Estimates for ideal, clean interfaces

According to ML-estimated r2SCAN+rVV10, the interface between Pt(111) and Nb2C(01−11) (remark: this method has passed no lab check, and failed one on pairs that react) has a W_sep of 4.58 J/m^2. At the ML-estimated r2SCAN+rVV10 level, the Im-3m Li(100)/C2/m Nb6C5(11-1) interface shows a W_sep of 2.54 J/m^2. According to ML-estimated r2SCAN+rVV10, Fd-3m ZrMo2(111) on C2/c SrAl4O7(100) (remark: this method failed a lab check: work of separation) has a W_sep of 1.88 J/m^2. According to ML-estimated r2SCAN+rVV10, the P63/mmc SrIn2P2(0001)/P63mc InN(0001)A interface has a W_sep of 2.17 J/m^2. According to ML-estimated r2SCAN+rVV10, the Pm-3m HfIr3(110)/Cmcm BaPdS2(010) interface (remark: this method failed a lab check: work of separation) has a W_sep of 2.22 J/m^2. At the ML-estimated r2SCAN+rVV10 level, the Pbcn V2C(010)/P63/mmc La(0001) interface shows a W_sep of 3.29 J/m^2. At the ML-estimated r2SCAN+rVV10 level, Pm-3n Mo3Ga(110) on F-43m CdS(110) (remark: this method failed a lab check: work of separation) shows a W_sep of 2.46 J/m^2. According to ML-estimated r2SCAN+rVV10, Pm-3m LaB6(111) on P63/mmc Ti(0001) has a W_sep of 4.07 J/m^2. According to ML-estimated r2SCAN+rVV10, the Im-3m Cr(110)/Fm-3m HfC(100) interface has a W_sep of 3.18 J/m^2. According to ML-estimated r2SCAN+rVV10, the I4/mmm Dy2O2Te(103)/P63/mmc CaIn2P2(10-10) interface has a W_sep of 0.68 J/m^2. According to ML-estimated r2SCAN+rVV10, the Pm-3m MgPd(111)/P63/m PrBr3(10-10) interface (remark: this method failed a lab check: work of separation) has a W_sep of 0.53 J/m^2. At the ML-estimated r2SCAN+rVV10 level, the Fm-3m Co2MnSi(111)/Pnma Ru2Si(001) interface shows a W_sep of 4.4 J/m^2. At the ML-estimated r2SCAN+rVV10 level, Sc(0001) on GaN(10−10) (wurtzite structure) (remark: this method failed its lab check) shows a W_sep of 3.14 J/m^2. According to ML-estimated r2SCAN+rVV10, Ca(111) on ZrC(110) (rock salt structure) (remark: this method has passed no lab check, and failed one on pairs that react) has a W_sep of 2.68 J/m^2. According to ML-estimated r2SCAN+rVV10, the Pbcn FeAl3Si2(001)/I-42m Cu2WS4(001) interface (remark: this method failed a lab check: work of separation) has a W_sep of 0.72 J/m^2. According to ML-estimated r2SCAN+rVV10, the R-3c AlF3(11-20)/Fm-3m CaS(100) interface has a W_sep of 0.68 J/m^2.